Estimated by a model fitted to DFT

1. hexagonal gallium(III) nitride, Lu(Ga)–B(Ga): ML-predicted HSE06 binding energy E_b (energy released on pairing) for B(Ga)^+1 + Lu(Ga)^0 → (B(Ga)-Lu(Ga))^+1 0.56 eV
2. alpha-Al2O3 (R-3c), Cl on O's site next to Ga on O's site: ML-estimated HSE06 binding energy E_b (energy released on pairing) for p-type limit, E_F = E_v -1.32 eV
3. monoclinic ZrO2 (P21/c), Mn on Zr's site next to W on Zr's site: surrogate HSE06 binding energy E_b (energy released on pairing) for Mn(Zr)^+1 + W(Zr)^+2 → (Mn(Zr)-W(Zr))^+3 -0.12 eV
4. monoclinic HfO2 (P21/c), interstitial N next to interstitial N: ML-predicted HSE06 binding energy E_b (energy released on pairing) for E_F = E_v + E_g/2 1.32 eV
5. 4H-silicon carbide, Fe(i)–As(Si): estimated HSE06 binding energy E_b (energy released on pairing) for As(Si)^+1 + Fe(i)^0 + e⁻ → (As(Si)-Fe(i))^0 0.13 eV
6. h-boron nitride, Sc(B)–Sb(B): estimated HSE06 binding energy E_b (energy released on pairing) for Sb(B)^0 + Sc(B)^0 → (Sb(B)-Sc(B))^0 0.5 eV
7. magnesia (Fm-3m, cubic), N(O)–La(Mg): ML-HSE06 binding energy E_b (energy released on pairing) for neutral defects 4.75 eV
8. zircon-type hafnium orthosilicate, Te(O)–Sc(Hf): surrogate HSE06 binding energy E_b (energy released on pairing) for E_F = E_v + E_g/2 0.37 eV
9. rutile germanium oxide, Sb(Ge)–Nb(Ge): ML-estimated HSE06 binding energy E_b (energy released on pairing) for neutral defects -0.2 eV
10. ZB indium(III) phosphide, Ti(In)–Al(In): ML-HSE06 binding energy E_b (energy released on pairing) for Al(In)^0 + Ti(In)^+1 → (Al(In)-Ti(In))^+1 -0.05 eV
11. carbon (Fd-3m, cubic), Cr(i)–Sn(C): estimated HSE06 binding energy E_b (energy released on pairing) for Sn(C)^0 + Cr(i)^-1 → (Sn(C)-Cr(i))^-1 1.52 eV
12. wurtzite AlN (P63mc), Hf on Al's site next to La on Al's site: estimated HSE06 binding energy E_b (energy released on pairing) for Hf(Al)^0 + La(Al)^0 → (Hf(Al)-La(Al))^0 0.38 eV